# Predictions of a model fitted to DFT for materials that may not exist (not simulated directly)

At the ML-r2SCAN level, Ca4ZrTi7Fe4N16 (P3m1, trigonal) shows a modulus of rigidity (G) of 117 GPa.
At the ML-r2SCAN+rVV10 level, Sc3Ga5 (Imm2, orthorhombic) shows a modulus of rigidity (G) of 56 GPa.
At the ML-r2SCAN level, Y3Mn4Sn4 (Immm, orthorhombic) shows a modulus of rigidity (G) of 45.8 GPa.
At the ML-r2SCAN level, TiCu4Sn (F-43m) shows a modulus of rigidity (G) of 59 GPa.